Crystal; Space group; Theory; Absorption of a small sphere in water (700 to 1350 nm) [μm²/μm³]
Zr6Rh7Mg16; Fm-3m; ML-r2SCAN; 5.4
MgSc2Pd2; P4/mbm; ML-r2SCAN; 5.6
CTiCoCu; Pmma; ML-r2SCAN; 4.9
Ba6Rh2V; C2/m; ML-r²SCAN+rVV10; 9
Sr2Pd3AuSn4; P-4m2; ML-r2SCAN; 4.8
TiNbAu4; P4/mmm; ML-r2SCAN; 5.4
Ni3HgCd2; I4_1/amd; ML-r2SCAN; 6.1
Ag3Au2Zn7; R-3m; ML-r2SCAN; 3.0
BaTaNiAs2Rh3; I-4m2; ML-r2SCAN; 5.2
LaLuIr2P2O2; P4mm; ML-r2SCAN; 9
Sr6In2C; P4/mmm; ML-r2SCAN; 9
TbMg6Ru2Pt5; I4/m; ML-r2SCAN; 4.3